Rough figures, taken from calculations and perturbed at random.

Going by approximate hybrid DFT (HSE06), the binding energy E$_{b}$ (positive if bound) for neutral defects for Al on Zn's site next to Sn on Ga's site in InGaZnO4 (P2/m, an ordered alloy) should be -0.8 eV.
When the Cl interstitial at the interface between the Ge layer and the underlying Si$_{0.25}$Ge$_{0.75}$(001) (0.79×10¹⁴ atoms/cm²) (remark: another sort of site lies lower; the alloy is an ordered stand-in) is treated with approximate DFT (r2SCAN), the impurity segregation energy (interface minus bulk Si$_{0.25}$Ge$_{0.75}$) is about 0.1 eV.
Approximate hybrid DFT (HSE06) predicts the binding energy E$_{b}$ (positive if bound) for neutral defects for Au on Si's site next to B on Si's site in diamond cubic Si (Fd-3m) to be about 0.39 eV.
Approximate DFT (r2SCAN) predicts the impurity segregation energy (interface minus bulk Si$_{0.5}$Ge$_{0.5}$) for an interfacial Pb_Ge or Pb_Si defect in the Si$_{0.5}$Ge$_{0.5}$/Si(111) heterostructure (0.65×10¹⁴ atoms/cm²) (remark: the alloy is an ordered stand-in) to be -0.07 eV.
Approximate DFT (r2SCAN) | Te in place of As at the interface of In0.25Ga0.75As on GaAs(001) (1.56×10¹⁴ per cm²) | E(As site, 2nd GaAs atomic layer) − E(main interface site) | about 0.00 eV
For interstitial phosphorus (P$_{i}$) diffusion in α-quartz germania (charge state +5), approximate DFT (r2SCAN) gives the E$_{m}$ along [0 0 1] as 1.80 eV.
The approximate r²SCAN+rVV10 with HSE06 band edges number for the conduction band lineup (LaRhO$_{3}$ measured from MoS$_{2}$) of hexagonal MoS$_{2}$(0001) covered by orthorhombic LaRhO$_{3}$(110) is about 1.2 eV.
In this work, the E(interstitial in Si interior) − E(main interface site) for Na_i at the Si$_{0.75}$Ge$_{0.25}$/Si(001) heterointerface (1.69×10¹⁴ atoms/cm²) (remark: the alloy is an ordered stand-in) at the approximate hybrid DFT (HSE06) level is about 0.19 eV.
Note that the approximate DFT (r2SCAN) max. E$_{TS}$ over solute jumps for V$_{Zr}$-mediated Al$_{Zr}$ diffusion in tetragonal zirconium dioxide (charge state -5) (remark: The guest and the vacancy have formal charges of one sign, so they may repel, and be kept together only by the definition; With this defect the whole of the smaller supercell can distort from the tetragonal structure, and fall in r2SCAN by 0.8 eV; The lowest form's or the saddle's largest moves, in the smaller cell and then in HSE06, add up to over 0.8 Å, so HSE06's value is less sure) is 2.4 eV.
With the approximate r²SCAN+rVV10 with HSE06 band edges functional, the valence band lineup (PdS$_{2}$ measured from MoTeS) for a MoTeS/PdS$_{2}$ heterobilayer (remark: this method failed a lab check: barrier for holes) works out to -0.20 eV.
Using approximate r²SCAN (VASP, relaxed), we find that the dopant segregation energy referenced to the bulk for sample 2 of silicon contacted by amorphous Zr$_{0.50}$Si$_{0.50}$ with the Si atom at site 2 of plane 2 (adjacent to 1 Zr and 4 Si) replaced by B is -0.67 eV.
